{"compound": "La3Nb6CuSn7Sb2", "space_group": "Pma2", "method": "ML-r²SCAN+rVV10", "highest plasma frequency ωp in any direction [eV]": 2.72}
{"compound": "VMo₄Se₈S", "space_group": "P-6m2", "method": "ML-r²SCAN+rVV10", "highest plasma frequency ωp in any direction [eV]": 0.59}
{"compound": "Au₂PdS₃", "space_group": "Immm", "method": "ML-r²SCAN+rVV10", "highest plasma frequency ωp in any direction [eV]": 2.17}
{"compound": "Ca₄InGeN₂", "space_group": "Amm2", "method": "ML-DFT-r2SCAN", "highest plasma frequency ωp in any direction [eV]": 4.87}
{"compound": "Ti12Zn3Pd2Pt11", "space_group": "Imm2", "method": "ML-DFT-r2SCAN", "highest plasma frequency ωp in any direction [eV]": 3.03}
{"compound": "Ti₂MnFe₃N₃", "space_group": "I4mm", "method": "ML-DFT-r2SCAN", "highest plasma frequency ωp in any direction [eV]": 3.22}
{"compound": "Hf₂Sc₃Fe₂MoRu₂", "space_group": "P2/m", "method": "ML-DFT-r2SCAN", "highest plasma frequency ωp in any direction [eV]": 2.88}
{"compound": "Ba₂Os₂Cu₃B₄", "space_group": "Fmmm", "method": "ML-DFT-r2SCAN", "highest plasma frequency ωp in any direction [eV]": 3.44}
{"compound": "Ca₅Ag₂Al", "space_group": "I4/mcm", "method": "ML-DFT-r2SCAN", "highest plasma frequency ωp in any direction [eV]": 2.82}
{"compound": "Y4Pd3Pb4", "space_group": "R3", "method": "ML-DFT-r2SCAN", "highest plasma frequency ωp in any direction [eV]": 2.84}
{"compound": "ZrPt₈", "space_group": "I4/mmm", "method": "ML-DFT-r2SCAN", "highest plasma frequency ωp in any direction [eV]": 5.87}
{"compound": "Mn₂Ga₄Co₆Mo₃W", "space_group": "Ima2", "method": "ML-DFT-r2SCAN", "highest plasma frequency ωp in any direction [eV]": 2.11}
{"compound": "V₄AlN₂Sb", "space_group": "P-6m2", "method": "ML-DFT-r2SCAN", "highest plasma frequency ωp in any direction [eV]": 3.48}
{"compound": "Mg7Ni2Te2", "space_group": "P-6m2", "method": "ML-DFT-r2SCAN", "highest plasma frequency ωp in any direction [eV]": 3.89}
{"compound": "CaCuAg", "space_group": "P2₁/c", "method": "ML-DFT-r2SCAN", "highest plasma frequency ωp in any direction [eV]": 4.69}
{"compound": "V₄GaC₃", "space_group": "P6₃/mmc", "method": "ML-DFT-r2SCAN", "highest plasma frequency ωp in any direction [eV]": 2.79}